Ge46Sb17Se11S26 glass (at.%)
functional: ML-r2SCAN with HSE06's shift
remark: a learned potential made the glass; this method failed a lab check
predicted Tauc bandgap Eg: 0.5 eV

Si0.83Al0.17O0.27N1.09 glass
functional: ML-r2SCAN with HSE06's shift
remark: a learned potential made the glass; this method failed a lab check
predicted Tauc bandgap Eg: 4.8 eV

SiO2–BaO–Al2O3 glass (79.2 mol% SiO2, 16.7 mol% BaO, 4.2 mol% Al2O3)
functional: ML-r2SCAN with HSE06's shift
remark: a learned potential made the glass; this method failed a lab check
predicted Tauc bandgap Eg: 6.6 eV

HfO2–MgO–ZnO glass (39 mol% HfO2, 38 mol% MgO, 23 mol% ZnO)
functional: ML-r2SCAN with HSE06's shift
remark: a learned potential made the glass; this method failed a lab check
predicted Tauc bandgap Eg: 4.8 eV

La2O3–MgO glass (68.1 mol% La2O3, 31.9 mol% MgO)
functional: ML-r2SCAN with HSE06's shift
remark: a learned potential made the glass; this method failed a lab check
predicted Tauc bandgap Eg: 4.9 eV

amorphous Fe68B32 oxynitride with 60% N
functional: ML-r2SCAN with HSE06's shift
remark: a learned potential made the glass; this method failed a lab check
predicted Tauc bandgap Eg: 3.0 eV

ZrO2–SiO2–Y2O3 glass (91.8 mol% ZrO2, 6.1 mol% SiO2, 2 mol% Y2O3)
functional: ML-r2SCAN with HSE06's shift
remark: a learned potential made the glass; this method failed a lab check
predicted Tauc bandgap Eg: 5.1 eV

TeO2–Nb2O5–WO3 glass (77.9 mol% TeO2, 16.3 mol% Nb2O5, 5.8 mol% WO3)
functional: ML-r2SCAN with HSE06's shift
remark: a learned potential made the glass; this method failed a lab check
predicted Tauc bandgap Eg: 3.6 eV

Al2O3–HfO2–Sc2O3–Y2O3 glass (27.4 mol% Al2O3, 51.9 mol% HfO2, 12.6 mol% Sc2O3, 8.1 mol% Y2O3)
functional: ML-r2SCAN with HSE06's shift
remark: a learned potential made the glass; this method failed a lab check
predicted Tauc bandgap Eg: 5.7 eV

amorphous Al56Si25B19 oxide
functional: ML-r2SCAN with HSE06's shift
remark: a learned potential made the glass; this method failed a lab check
predicted Tauc bandgap Eg: 6.3 eV

amorphous As32S49Se19
functional: ML-r2SCAN with HSE06's shift
remark: a learned potential made the glass; this method failed a lab check
predicted Tauc bandgap Eg: 1.9 eV

Ge14Sb19Te11Se56 glass (at.%)
functional: ML-r2SCAN with HSE06's shift
remark: a learned potential made the glass; this method failed a lab check
predicted Tauc bandgap Eg: 1.4 eV

Al2O3–Na2O–SiO2–P2O5 glass (73.3 mol% Al2O3, 12.4 mol% Na2O, 9.5 mol% SiO2, 4.8 mol% P2O5)
functional: ML-r2SCAN with HSE06's shift
remark: a learned potential made the glass; this method failed a lab check
predicted Tauc bandgap Eg: 5.6 eV

amorphous Ge38Nb38Ti24 oxide
functional: ML-r2SCAN with HSE06's shift
remark: a learned potential made the glass; this method failed a lab check
predicted Tauc bandgap Eg: 4.4 eV

Zr0.65Y0.29Si0.06O1.01N0.57 glass
functional: ML-r2SCAN with HSE06's shift
remark: a learned potential made the glass; this method failed a lab check
predicted Tauc bandgap Eg: 3.4 eV

amorphous Si52P31Mg17 oxide
functional: ML-r2SCAN with HSE06's shift
remark: a learned potential made the glass; this method failed a lab check
predicted Tauc bandgap Eg: 7.3 eV

Al0.71Si0.29O0.11N1.02 glass
functional: ML-r2SCAN with HSE06's shift
remark: a learned potential made the glass; this method failed a lab check
predicted Tauc bandgap Eg: 4.2 eV

Al0.66Y0.3Si0.04O0.61N0.61 glass
functional: ML-r2SCAN with HSE06's shift
remark: a learned potential made the glass; this method failed a lab check
predicted Tauc bandgap Eg: 4.1 eV

TiO2–Bi2O3–WO3 glass (74 mol% TiO2, 15.6 mol% Bi2O3, 10.4 mol% WO3)
functional: ML-r2SCAN with HSE06's shift
remark: a learned potential made the glass; this method failed a lab check
predicted Tauc bandgap Eg: 3.7 eV

Sr24As15Se61 glass (at.%)
functional: ML-r2SCAN with HSE06's shift
remark: a learned potential made the glass; this method failed a lab check
predicted Tauc bandgap Eg: 2.0 eV

SiO2–Al2O3–B2O3 glass (79.5 mol% SiO2, 18.7 mol% Al2O3, 1.8 mol% B2O3)
functional: ML-r2SCAN with HSE06's shift
remark: a learned potential made the glass; this method failed a lab check
predicted Tauc bandgap Eg: 6.7 eV

amorphous Hf74Sc16Si10 oxide
functional: ML-r2SCAN with HSE06's shift
remark: a learned potential made the glass; this method failed a lab check
predicted Tauc bandgap Eg: 5.6 eV

Ga23As18Te17Se42 glass (at.%)
functional: ML-r2SCAN with HSE06's shift
remark: a learned potential made the glass; this method failed a lab check
predicted Tauc bandgap Eg: 1.2 eV

amorphous Ta76Si17Y7 oxide
functional: ML-r2SCAN with HSE06's shift
remark: a learned potential made the glass; this method failed a lab check
predicted Tauc bandgap Eg: 4.8 eV